Estimates, from a fitted model

# ML-estimated thermal conductivity [W/mK]
Cs3Tb(AsS4)2 (C2/c) = 0.76
Ge0.94Pb0.06 = 6.8
GePdSe4 = 5.3
Sc6SeO12 = 4.8
Ag0.8Na0.2GaS2 = 0.8
CsAgSe = 0.59
CdCl = 1.3
Bi3S2Br3Cl2 = 0.54
BaCuSn = 5.3
Ni0.7Ti0.3CoSb = 14
Zn0.168Hg0.672Be0.04Mg0.12Se = 0.62
CsEuFe4P0.2Sb3.8 = 1.6
RbAgTe (Pnma) = 0.78
Ce3Ca3Zn9P12Ga = 1.9
BiHS2 (Pmn21) = 1.1
Ba3Ca4In2Ga12O28 = 3.3
Ca5TaB3O12 = 2.2
Ca5Si2P6 = 2.8
NbTi2Sn = 13
Cr3Fe4As6O24 = 3.6
LiY0.4Lu0.6F4 (I41/a) = 4.2
PbTe0.5Se0.315F0.035S0.15 = 0.8
Ba5Sb4 = 0.75
GdInAs2 = 5.3